Learned estimates of DFT results for known or invented materials (not simulated directly):

When RuZn3 on an AlN (000-1) substrate is calculated with ML-r2SCAN, the specific interface energy γi is 1.8 J/m^2.

We ran ML-r²SCAN+rVV10 with HSE06 band edges on tetragonal NbIr (101) on a rhombohedral Ga2O3 (0001) substrate (remark: this method failed a lab check) and found that its n-type barrier height is 0.9 eV.

We ran ML-r2SCAN on the interchange of one Bi atom and one B atom in BiBO3 in R-3c, rhombohedral (charge: 0) and found that its energy required to interchange two atoms on nearby lattice sites is 3.4 eV.

When NiBa2TeO6 in R-3m, rhombohedral (at T = 300 K) is calculated with ML-r²SCAN+U, the isotopically pure κph is 2.7 W m-1 K-1.